Approximate values from a learned model for materials that may not exist.

crystal & space group & system & method & remark & result \\
\hline
rhombohedral Sr$_9$Mg$_4$In$_6$GaPd & R-3m, No. 166 & - & ML-DFT (r2SCAN) & - & unscreened plasma frequency 2.28 eV \\
Ag(001)–LiYF$_4$(112) interface & - & - & ML-r2SCAN+rVV10 with HSE06 band edges & - & n-type Schottky barrier 3.87 eV \\
crystalline PdRu/a-HfO$_2$ interface & - & - & ML-DFT (r2SCAN) & a learned potential made the glass; this method failed a lab check & effective work function 4.81 eV \\
tetragonal Rb$_2$ZrAs$_2$ & P4$_2$/mcm, No. 132 & (102) surface plane & ML-r2SCAN+rVV10 & - & E$_{surf}$ 0.43 J/m2 \\
monoclinic Sr$_3$Al$_2$N$_4$ & Cc, No. 9 & - & ML-r2SCAN+rVV10 & - & bulk modulus 102 GPa \\
rhombohedral Sr$_2$BiIrO$_6$ & R-3, No. 148 & O vacancy (V$_\text{O}$) & ML-DD-RSH-CAM & further charges may be stable & (−1/0) defect level above the top of the valence band 1.16 eV \\
orthorhombic MgAlON & Pca2$_1$, No. 29 & (100) surface plane, from the bulk band edges & ML-hybrid DFT (HSE06) & - & E$_{vac}$ − E$_{VBM}$ 6.01 eV \\
amorphous S-Ge-Te-Sb (17 at.% Ge, 14 at.% Te and 10 at.% Sb, balance S) & - & - & ML-r2SCAN+rVV10 & a learned potential made the glass & formation energy -0.16 eV/atom \\
Pb(001) on La-ended La2SiO5(010) (X1 oxyorthosilicate structure) & - & - & ML-r2SCAN+rVV10 with HSE06 band edges & - & n-type Schottky barrier 2.48 eV \\
orthorhombic Be$_2$Ga$_5$P$_5$O$_2$ & Imm2, No. 44 & - & ML-r2SCAN, without spin-orbit coupling, over all directions & - & average electron effective mass 0.35 m_0 \\
monoclinic SnSb$_3$Te$_6$ & Cm, No. 8 & - & ML-r2SCAN+rVV10 & - & heat of formation -0.14 eV/atom \\
tetragonal Mg$_5$AsTe$_4$ & I4/m, No. 87 & - & ML-DFT (r2SCAN) & - & shear modulus 24.9 GPa \\
Au(111) on CaCO3(10−14) (calcite structure) & - & - & ML-r2SCAN+rVV10 with HSE06 band edges & - & n-type Schottky barrier 4.48 eV \\
rhombohedral magnesium thioaluminate (MgAl$_2$S$_4$) & R-3m, No. 166 & S-site C (C$_\text{S}$), growth conditions giving the lowest defect formation energy & ML-r2SCAN+rVV10 with HSE06 band edges & further charges may be stable & formation energy with the Fermi level at midgap 2.91 eV \\
rhombohedral SrGa$_4$As$_4$S & R3m, No. 160 & S-on-As antisite (S$_\text{As}$) & ML-r2SCAN with HSE06 band edges & further charges may be stable & (0/+1) defect level above the top of the valence band 1.27 eV \\
MgZnTeSe & R3m & V on Mg's site, in the growth that favours it most & ML-r2SCAN+rVV10 with HSE06 band edges & further charges may be stable & formation energy with the Fermi level at midgap 1.14 eV \\
rhombohedral Rb$_2$Ti(OH)$_6$ & R-3, No. 148 & - & ML-DFT (r2SCAN) & - & average electron effective mass 9.6 m_0 \\
triclinic Ba$_3$Nb$_2$O$_7$ & P-1, No. 2 & - & ML-hybrid DFT (HSE06) & - & estimated band gap 0.00 eV \\
PbTiO$_3$/AgNbO$_3$ interface on a (001) SrSnO$_3$ substrate & - & - & an ML model of a dielectric-dependent hybrid+SOC & this method failed a lab check & VBO (first layer − the second layer) 0.28 eV \\
monoclinic KC$_3$O$_4$N$_3$ & P2$_1$/m, No. 11 & evaluated at temperature T = 300 K & ML-DFT (r2SCAN) & - & isotopically pure lattice thermal conductivity 1.02 W/(m K) \\
tetragonal Mg$_2$Fe$_{15}$Ni$_7$Pd$_2$ & I-4m2, No. 119 & (101) surface plane & ML-DFT (r2SCAN) & - & work function Φ 4.11 eV \\
orthorhombic NaLuTi$_2$O$_6$ & Pmc2$_1$, No. 26 & - & ML-HSE06 with spin-orbit coupling where it matters, averaged at 300 K & - & average hole effective mass (HSE06) 4.0 m_0 \\
amorphous Hf0.5Zr0.5C1.5Si0.17 on GaN & - & - & ML-r2SCAN with hybrid band edges & a learned potential made the glass; this method failed a lab check & conduction band offset (CBO, the insulator relative to the semiconductor) 0.59 eV \\
tetragonal La$_6$Ni$_{10}$Ag$_5$Te$_{12}$ & I4/m, No. 87 & - & ML-DFT (r2SCAN) & - & heat of formation -0.76 eV/atom \\
Li2Mg3Br8 & R-3m & - & ML-DFT (r2SCAN) & - & electronic dielectric permittivity ε$_{el}$ (r2SCAN meta-GGA) 3.07 \\
amorphous Si1O1.71N0.19 on InGaAs2 & - & - & ML-r2SCAN with hybrid band edges & a learned potential made the glass; this method failed a lab check & conduction band offset (CBO, the insulator relative to the semiconductor) 4.50 eV \\
hexagonal Gd$_3$CuSiS$_7$ & P6$_3$, No. 173 & S-site Li (Li$_\text{S}$), growth conditions giving the lowest defect formation energy & ML-r2SCAN+rVV10 with HSE06 band edges & further charges may be stable & formation energy with the Fermi level at midgap 1.84 eV \\
hexagonal strontium dialuminate (SrAl$_4$O$_7$) & P6$_3$/m, No. 176 & - & ML-DFT (r2SCAN) & - & bulk modulus 167 GPa \\
monoclinic Ca$_2$LuSbO$_6$ & P2$_1$/c, No. 14 & - & ML-hybrid DFT (HSE06) & - & estimated band gap 5.68 eV \\
amorphous SiC (atomic ratio Si:C = 92:8, ρ = 2.364 g/cm³) & - & - & ML-DFT (r2SCAN) & a learned potential made the glass & static dielectric constant 17.5 \\
AgMg(110)–rutile-type SiO$_2$(110) interface & - & - & ML-r2SCAN+rVV10 & this method failed a lab check & work of separation W$_{sep}$ 1.26 J/m2 \\
rhombohedral Ir$_3$Te$_8$ & R-3, No. 148 & - & ML-DFT (r2SCAN) & - & unscreened plasma frequency 2.30 eV \\